Values estimated by a neural network (not simulated directly):

When the (010) facet of Ba2TiS4 (P2_1/m, no. 11) (from the bulk band edges) is calculated with ML-HSE, the IP is 6.55 eV.
We ran ML-r²SCAN with HSE06 band edges on interstitial K in K2S (Fm-3m) (remark: further charges may be stable) and found that its charge-state transition level (0/+) referenced to the VBM is 3.27 eV.
When Cd vacancy (V_Cd) diffusion in CdNiPt3O8 (P2_1/c, no. 14) (ion charge: 2, path: the easiest) is calculated with ML-r²SCAN+U on a learned potential's paths, the diffusion barrier is 1.29 eV.
We ran ML-r²SCAN on the (010) facet of barium thioaluminate (Cccm, no. 66) (from the bulk band edges) and found that its IP is 4.38 eV.
When the (110) facet of MgPd14Ga (Immm, no. 71) is calculated with ML-r²SCAN, the E_vac − E_F is 4.89 eV.
When amorphous 80Y2O3·12Ta2O5·8Nb2O5 is calculated with ML-r²SCAN+rVV10 (remark: a learned potential made the glass), the Young modulus is 113 GPa.
When the (131) surface of ZrPt4In (Cmcm) is calculated with ML-r²SCAN, the E_vac − E_F is 4.72 eV.
When amorphous Al13Ge4Te55Se28 is calculated with ML-r²SCAN+rVV10 (remark: a learned potential made the glass), the energy of formation ΔE_f is -0.17 eV atom⁻¹.
When S_Mg in Mg2OS (I-42d, no. 122) (optimal growth conditions for forming the defect) is calculated with ML-r²SCAN with HSE06 band edges (remark: further charges may be stable), the energy of defect formation with the Fermi level at the gap centre is 3.49 eV.
When the (001) surface of NbPdPt (Pmmm) is calculated with ML-r²SCAN, the surface formation energy is 2.18 J m-2.
When Ni3MoO6 (R3, no. 146) is calculated with ML-HSE, the estimated bandgap energy is 2.80 eV.
When the (131) facet of Bi2TeS6 (Cmce, no. 64) is calculated with ML-r²SCAN, the IP is 5.63 eV.
When amorphous As9S7Sb11Si73 is calculated with ML-r²SCAN+D3 (remark: a learned potential made the glass), the per-atom formation energy is -0.21 eV atom⁻¹.
When the (201) facet of ZnCuP4O12 (Cm, no. 8) is calculated with ML-r²SCAN+U+rVV10, the IP is 8.27 eV.
We ran ML-HSE on RbNa2Bi3Se6 (P21) and found that its estimated bandgap energy is 1.68 eV.
We ran ML-r²SCAN on BaSb2P3Pt2O17 (P-6m2, no. 187) and found that its estimated bandgap energy is 0.00 eV.